ML-HSE06 with spin–orbit coupling gives the In0.1875Al0.125Ga0.6875As–GaSb heterointerface, (001) orientation, at the in-plane lattice constant of InP (remark: this method failed a lab check) a barrier height for electrons going from the first layer to the second layer of 0.64 eV.
ML-r²SCAN+rVV10 predicts that Rb3Mg2US6 (C2/m) has a G-modulus of 26.5 GPa.
ML-r²SCAN predicts that a (11-20)-oriented trigonal Hf3Pt2CuInGe2 surface (P3m1, #156) has a surface energy γ of 2.00 J/m2.
ML-r²SCAN with HSE06's shift gives a-La36.3Al3.8Si2.6O41.3N16 (remark: a learned potential made the glass; this method failed a lab check) an estimated Tauc gap energy ET of 3.16 eV.